Machine-learning estimates, not calculations

Crystal	Space group	Case	Functional	Result
β-Si3N4	P63/m	N on Si's site next to Te on N's site	estimated HSE06	binding energy of the complex (positive means attraction) for N(Si)[3-] + Te(N)[0] -> (N(Si)-Te(N))[3-] 5.04 eV
rhombohedral lanthanum aluminate	-	complex formed by Si on the O site and Se on the O site (Si(O)–Se(O))	ML-estimated HSE06	binding energy of the complex (positive means attraction) for neutral defects 0.86 eV
4H-SiC	P63mc	Al on Si's site next to Se on C's site	surrogate HSE06	binding energy of the complex (positive means attraction) for Al(Si)[-] + Se(C)[2+] -> (Al(Si)-Se(C))[+] 1.37 eV
gallium arsenide	-	complex formed by K at an interstitial site and I on the As site (K(i)–I(As))	estimated HSE06	binding energy of the complex (positive means attraction) for neutral defects 0.13 eV
cubic yttrium oxide	#206	complex formed by C at an interstitial site and Al on the Y site (C(i)–Al(Y))	estimated HSE06	binding energy of the complex (positive means attraction) for Al(Y)[0] + C(i)[4+] -> (Al(Y)-C(i))[4+] 1.73 eV
diamond cubic Si	Fd-3m	interstitial Mn next to interstitial N	ML-estimated HSE06	binding energy of the complex (positive means attraction) for Mn(i)[+] + N(i)[0] -> (Mn(i)-N(i))[+] 2.12 eV
HfZrO4	Pc	Mg on Hf's site next to W on Zr's site, an ordered alloy	surrogate HSE06	binding energy of the complex (positive means attraction) for Mg(Hf)[2-] + W(Zr)[+] -> (Mg(Hf)-W(Zr))[-] 0.55 eV
bixbyite In2O3	Ia-3	B on In's site next to F on O's site	ML-HSE06	binding energy of the complex (positive means attraction) for neutral defects 0.62 eV
monoclinic zirconia	-	complex formed by Zn on the Zr site and N on the O site (Zn(Zr)–N(O))	ML-HSE06	binding energy of the complex (positive means attraction) for neutral defects 3.34 eV
monoclinic hafnium oxide	#14	complex formed by N at an interstitial site and In on the Hf site (N(i)–In(Hf))	ML-HSE06	binding energy of the complex (positive means attraction) for In(Hf)[-] + N(i)[3+] -> (In(Hf)-N(i))[2+] 1.35 eV
β-gallium oxide	#12	complex formed by Ta on the Ga site and Br on the O site (Ta(Ga)–Br(O))	ML-estimated HSE06	binding energy of the complex (positive means attraction) for Fermi level at the host's own trapped hole's level -1.06 eV
wurtzite GaN	P63mc	O on N's site next to interstitial Li	estimated HSE06	binding energy of the complex (positive means attraction) for Fermi energy at the conduction band edge -0.33 eV
anatase titanium dioxide	-	complex formed by an O monovacancy and Re on the Ti site (V(O)–Re(Ti))	estimated HSE06	binding energy of the complex (positive means attraction) for neutral defects 0.17 eV
aluminum nitride	-	complex formed by Li at an interstitial site and Li on the Al site (Li(i)–Li(Al))	ML-HSE06	binding energy of the complex (positive means attraction) for Fermi energy at the valence band edge 0.37 eV
zinc-blende SiGe	F-43m	Al on Si's site next to vanadium (V, which isn't a vacancy) on Ge's site, an ordered alloy	estimated HSE06	binding energy of the complex (positive means attraction) for Fermi energy at mid-gap 0.48 eV
alpha-alumina	-	complex formed by Se on the O site and S on the O site (Se(O)–S(O))	surrogate HSE06	binding energy of the complex (positive means attraction) for S(O)[2+] + Se(O)[+] -> (S(O)-Se(O))[3+] 0.76 eV
germanium	-	complex formed by Na at an interstitial site and N at a substitutional site (Na(i)–N(Ge))	estimated HSE06	binding energy of the complex (positive means attraction) for neutral defects 1.28 eV
rutile germanium dioxide	-	complex formed by Cr at an interstitial site and Al on the Ge site (Cr(i)–Al(Ge))	ML-estimated HSE06	binding energy of the complex (positive means attraction) for Al(Ge)[-] + Cr(i)[3+] -> (Al(Ge)-Cr(i))[2+] 1.59 eV
carbon	#227	complex formed by Pd at a substitutional site and Be at a substitutional site (Pd(C)–Be(C))	ML-estimated HSE06	binding energy of the complex (positive means attraction) for Be(C)[-] + Pd(C)[0] -> (Be(C)-Pd(C))[-] 4 eV
IGZO	#10	complex formed by La on the Zn site and Fe on the Zn site (La(Zn)–Fe(Zn)), ordered arrangement of the alloy atoms	ML-predicted HSE06	binding energy of the complex (positive means attraction) for neutral defects 0.19 eV
α-tin monoxide	-	complex formed by Sc on the Sn site and In on the Sn site (Sc(Sn)–In(Sn))	estimated HSE06	binding energy of the complex (positive means attraction) for Fermi energy at mid-gap 0.21 eV
HfSiO4	I41/amd	Al on Si's site next to a vacancy of Hf	surrogate HSE06	binding energy of the complex (positive means attraction) for neutral defects 1.17 eV
CuAu-I ordered In0.5Ga0.5As	-	complex formed by Cr at an interstitial site and an As monovacancy (Cr(i)–V(As)), ordered arrangement of the alloy atoms	ML-HSE06	binding energy of the complex (positive means attraction) for V(As)[+] + Cr(i)[+] + 2 e⁻ -> (V(As)-Cr(i))[0] 0.73 eV
zinc oxide	-	complex formed by P on the O site and C on the O site (P(O)–C(O))	estimated HSE06	binding energy of the complex (positive means attraction) for C(O)[0] + P(O)[0] -> (C(O)-P(O))[0] 1.37 eV
ZrSiO4	I41/amd	C on Zr's site next to P on Zr's site	ML-HSE06	binding energy of the complex (positive means attraction) for Fermi energy at the valence band edge 0.12 eV